| Formula | Space group | Theory | Plasma frequency [eV] |
|---|---|---|---|
| Y3Ti2ZnNiN2 | I4/mmm | ML-r2SCAN | 2.49 |